# Values estimated by a neural network

crystal & symmetry & case & theory & remark & (0/-1) thermodynamic transition level above the valence band edge [eV] \\
\hline
cubic Na$_3$NbS$_4$ & P$\bar{4}$3m, no. 215 & point defect V$_\text{S}$ & ML-r2SCAN+rVV10 with HSE06 band edges & further charges may be stable & 3.78 \\
TeO2 & I41/a & O vacancy & ML-hybrid DFT (HSE06) & further charges may be stable & 3.05 \\
olivine-type Ca$_2$SiSe$_4$ & - & point defect Li$_\text{Ca}$ & ML-DD-RSH-CAM & further charges may be stable & 0.96 \\
chalcopyrite copper indium telluride & - & point defect Ni$_\text{In}$ & ML-hybrid DFT (HSE06) & further charges may be stable & 0.00 \\
orthorhombic CsAsSe$_2$ & Pbca, no. 61 & point defect P$_\text{Se}$ & ML-hybrid DFT (HSE06) & further charges may be stable & 0.88 \\
tetragonal LiCuO & I4/mmm, no. 139 & point defect H$_\text{i}$ & ML-hybrid DFT (HSE06) & further charges may be stable & 1.50 \\
LaIn7O12 & C2/c & O vacancy & ML-r2SCAN with HSE06 band edges & further charges may be stable & 3.19 \\
MgNb2O6 & Pbcn & N on O's site & ML-hybrid DFT (HSE06) & further charges may be stable & 2.04 \\
tetragonal ordered Ga$_{0.75}$Al$_{0.25}$P & I$\bar{4}$2m, no. 121 & point defect P$_\text{Ga}$ & ML-hybrid DFT (HSE06) & further charges may be stable & 2.05 \\
monoclinic ZnMo$_2$O$_7$ & P2$_1$, no. 4 & point defect H$_\text{i}$ & ML-DD-RSH-CAM & further charges may be stable & 6.28 \\
rhombohedral BaBiO$_3$ (barium bismuthate) & R$\bar{3}$, no. 148 & point defect H$_\text{i}$ & ML-hybrid DFT (HSE06) & further charges may be stable & 0.82 \\
tetragonal CuMg$_2$InS$_4$ & I$\bar{4}$2m, no. 121 & point defect Li$_\text{Mg}$ & ML-hybrid DFT (HSE06) & further charges may be stable & 0.46 \\